Surrogate-model predictions

Within estimated HSE, the O_N–Ag_Al center in wurtzite AlN in P6_3mc (remark: shallow levels aren't counted) is found to have a (+/0) charge transition level above the VBM of 0.53 eV.
As on O's site next to Nb on Hf's site in monoclinic HfO2 in P21/c was studied in ML-estimated HSE, where its E_bind ((As_O-Nb_Hf)^8+ from As_O^7+ + Nb_Hf^+, energy cost of separating the pair) equals -1.14 eV.
Within ML-r²SCAN, migration of the lutetium interstitial in θ-Al2O3 in C2/m (q=+1) is found to have a migration barrier of 1.61 eV.
The Al_Ge–Ag_Ge center in rutile GeO2 in P4_2/mnm was studied in ML-predicted HSE, where its E_bind ((Ag_Ge-Al_Ge)^4- from Ag_Ge^3- + Al_Ge^-, energy cost of separating the pair) equals -1.06 eV.
Within ML-predicted HSE, Ge on C's site next to a vacancy of C in 4H-SiC in P63mc is found to have an E_bind (neutral pair from neutral constituents, energy cost of separating the pair) of 1.24 eV.
Within estimated HSE, Ge on Ga's site next to Mn on Ga's site in wurtzite GaN in P63mc is found to have an E_bind (EF at midgap, energy cost of separating the pair) of 0.52 eV.
Within ML-predicted HSE, the O_i–Na_Zr center in monoclinic ZrO2 in P2_1/c is found to have an E_bind ((Na_Zr-O_i)^0 from Na_Zr^- + O_i^+, energy cost of separating the pair) of 1.6 eV.
Within ML-estimated HSE, the Lu_Hf–La_Hf center in HfZrO4 (hafnium zirconium oxide) in Pc (long-range-ordered alloy) is found to have an E_bind (neutral pair from neutral constituents, energy cost of separating the pair) of 0.72 eV.